Approximate values from a learned model for materials that may not exist (not first-principles results):

[ML-HSE] CsBi(CO3)2 (space group P-1): estimated band gap = 5.31 eV
[ML-r²SCANh] Mg16PbSi7O32 (space group P1, #1): estimated band gap = 4.11 eV